Estimates from a network trained on simulations for real and hypothetical materials:

When Pt$_4$Rh$_2$Y in P4$_2$/mnm is calculated with ML-DFT (r2SCAN), the Drude plasma frequency is 4.1 eV.